# Approximate values from a learned model (not first-principles results)

Task: estimate the ML-RPBE result for the (107) surface of Ti7CuMo3Ir2Pb3 in I4/mmm.
Answer: ΔE$_{ads}$(CO) at the RPBE level -2.0 eV

Task: estimate the ML-DFT (r2SCAN) result for a dilute solid solution of cobalt in elemental rhodium in Fm$\bar{3}$m.
Answer: solution energy E$_{sol}$ (elemental solute reference) 0.2 eV

Task: estimate the ML-r2SCAN+rVV10 result for amorphous silicon zirconium oxynitride (Si$_{0.86}$Zr$_{0.14}$O$_{0.8}$N$_{0.8}$) (remark: a learned potential made the glass).
Answer: formation energy -2.0 eV per atom

Task: estimate the ML-DFT (r2SCAN) result for a Ca$_{3}$Hf electrode on a-SiO$_{2}$ (remark: a learned potential made the glass).
Answer: rigid work of separation 3.2 J m⁻²

Task: estimate the ML-DFT (r2SCAN) result for Si$_{4}$B$_{9}$C$_{3}$ in P$\bar{1}$.
Answer: compression modulus 180 GPa

Q: What does ML-DFT (r2SCAN) give for a (130)-oriented surface of cesium copper uranium sulfide CsCuUS$_{3}$ in Cmcm (from the bulk band edges)?
A: The ionisation energy is 3.8 eV.

Q: What does ML-hybrid DFT (HSE06) give for a-Te$_{0.39}$Si$_{0.22}$S$_{0.16}$Ge$_{0.12}$Ga$_{0.11}$ (remark: a learned potential made the glass)?
A: The estimated electronic gap not counting tail states is 1.8 eV.

Q: What does ML-RPBE give for a (010)-oriented surface of lanthanum silver telluride La$_{4}$AgTe$_{3}$ in P2/c?
A: The energy of hydrogen adsorption with the revised Perdew–Burke–Ernzerhof (RPBE) functional is -0.5 eV.

Task: estimate the ML-DFT (r2SCAN) result for Cu$_{2}$MgSiSe$_{3}$S in P$\bar{1}$.
Answer: compression modulus 65 GPa

Q: What does ML-r2SCAN+rVV10 give for monolayer SnSe2 on NiSi2(111)?
A: The unrelaxed W$_{sep}$ is 0.9 J m⁻².

Q: What does ML-r2SCAN+rVV10 give for the sodium silver scandium bromide Na$_{2}$AgScBr$_{6}$ in Cccm?
A: The hole effective mass m$_{h}$* is 1.8 m₀.

Q: What does ML-DFT (r2SCAN) give for Sr5Mg5BiAsRh12 in P31m?
A: The plasma frequency ω$_{p}$ is 2.9 eV.

Task: estimate the ML-DFT (r2SCAN) result for a (001)-oriented surface of cesium yttrium indium selenide CsY$_{2}$InSe$_{4}$ in Pm.
Answer: surface energy per unit area 0.2 J m⁻²

Q: What does ML-r2SCAN+rVV10 with HSE06 band edges give for an Au(001) coating on rhombohedral perovskite-structured LaAlO$_{3}$(10$\bar{1}$4)?
A: The n-type SBH is 2.1 eV.

Task: estimate the ML-r2SCAN+rVV10 result for a neutral In vacancy in InAl3As4 in P-1 (In-rich).
Answer: formation enthalpy 3.9 eV

Q: What does ML-r2SCAN on a learned potential's paths give for O migration by the vacancy mechanism in C14H7NaO8 in P-1 (charge: -2, path: the easiest)?
A: The migration energy is 1.0 eV.

Q: What does ML-r2SCAN+D3 give for a-Se$_{0.48}$S$_{0.39}$Si$_{0.13}$ (remark: a learned potential made the glass)?
A: The formation energy is -0.1 eV per atom.

Task: estimate the ML-DFT (r2SCAN) result for the hafnium tantalum carbide HfTaC in Pc.
Answer: compression modulus 215 GPa

Q: What does ML-r2SCAN+rVV10 give for a-Al$_{0.77}$Si$_{0.19}$Zn$_{0.04}$O$_{x}$ (remark: a learned potential made the glass)?
A: The mass per unit volume is 3.1 g cm⁻³.

Q: What does ML-DFT (r2SCAN) give for a (11$\bar{1}$)-oriented MgCd$_{2}$(AsO$_{4}$)$_{2}$ surface in P$\bar{1}$?
A: The surface energy per unit area is 0.6 J m⁻².

Task: estimate the ML-r2SCAN+rVV10 with HSE06 band edges result for MoTe$_{2}$ monolayer supported on Al(110) (remark: this method failed a lab check).
Answer: n-type SBH 0.4 eV

Task: estimate the ML-r2SCAN with HSE06 band edges result for PdTe on AlGaN2(000-1) (remark: this method failed a lab check).
Answer: n-type SBH 2.9 eV

Q: What does ML-DFT (r2SCAN) give for LiLaCdTeO6 in Pca21?
A: The ε$_{∞}$ (r2SCAN) is 3.9.

Q: What does ML-DFT (r2SCAN) give for the (100) surface of Na2HfS3 in C2/m?
A: The ionisation energy is 5.0 eV.

Task: estimate the ML-HSE06 + spin-orbit coupling result for the junction between In$_{0.8125}$Al$_{0.1875}$As$_{0.75}$P$_{0.25}$ and Zn$_{0.5625}$Cd$_{0.25}$Mg$_{0.1875}$Se, pseudomorphic on InP(001) (remark: this method failed a lab check).
Answer: E$_{c}$(Zn$_{0.5625}$Cd$_{0.25}$Mg$_{0.1875}$Se) - E$_{c}$(In$_{0.8125}$Al$_{0.1875}$As$_{0.75}$P$_{0.25}$) 0.3 eV

Q: What does ML-r2SCAN+rVV10 with HSE06 band edges give for a S$_\text{P}$ center in ZnIn$_{4}$P$_{4}$S in R3m (remark: further charges may be stable)?
A: The (+1/0) level relative to the valence band maximum is 1.4 eV.

Task: estimate the ML-DFT (r2SCAN) result for the barium ruthenium zinc germanide Ba$_{2}$Ru$_{2}$ZnGe$_{3}$ in Cm.
Answer: enthalpy of formation -0.5 eV per atom

Task: estimate the ML-r2SCAN+rVV10 result for a cubic LiCl(100)/cubic Rb$_{2}$Se(111) junction (remark: this method failed a lab check).
Answer: work per unit area to separate the interface into two free surfaces 0.1 J m⁻²

Q: What does ML-DFT (r2SCAN) give for amorphous Mo84Ge16 oxide (remark: a learned potential made the glass)?
A: The static dielectric constant is 11.

Q: What does ML-hybrid DFT (HSE06) give for the platinum titanium oxide PtTi$_{2}$O$_{6}$ in Pnnm?
A: The high-frequency relative permittivity is 6.4.

Q: What does ML-r2SCAN+rVV10 give for CuAu(101) on GaN(11−20) (wurtzite structure) (remark: this method failed a lab check)?
A: The reversible work per unit area to separate the interface into two free surfaces is 1.6 J m⁻².